Estimates, from a fitted model

# ML-estimated thermal conductivity k [W/(cm K)]; ML-estimated incompressibility [GPa]
Dy₂Zr₂O₇ 0.0194 170
NdKO₂ 0.0403 76
Sr₀.₁₇Cd₀.₈₃F₂ 0.0157 90
GeP₂Ir 0.161 160
Cd₀.₅₇Ba₀.₄₃Te 0.0063 33
Ag2WO2F4 0.0056 39
Mg₂Ge₀.₁₅Si₀.₈₅ 0.0433 55
Ni₂Ta₄Sm₂S₁₅ 0.0162 63
Hf₂LaAgO₆ (R3̄c, rhombohedral) 0.0169 150
Cd₀.₄₄Mg₀.₅₆S 0.0456 59
Y₃Sb₄Cu₃ 0.0253 80
Fd-3m In2BeS4 0.0285 90
Tl4PbCl6 0.00317 21
BiLi₃H₈O₇ 0.0124 32
Fe₄TmP₁₂ 0.076 150
AgSbO2 0.0134 42
Bi₆BrIO₈ 0.0084 42
Ce₀.₅₂Nd₀.₄₈B₆ 0.462 180
Yb₀.₀₂MgSi₀.₉₄Ir₀.₀₆N₂O₀.₀₃ 0.163 180
Si₀.₈₉Sn₀.₁₁ (Fd3̄m, cubic) 0.255 90
LiAlF4 0.070 77
Si₀.₆₈Sn₀.₃₂ 0.310 75
Pb₀.₉Sr₀.₁S 0.0095 51
Sc₂Se₂O₇ 0.0305 64